Task: estimate the ML-r2SCAN+rVV10 result for Ag2Mg3La(10-10) surface (P6/mmm).
Answer: work function 3.26 eV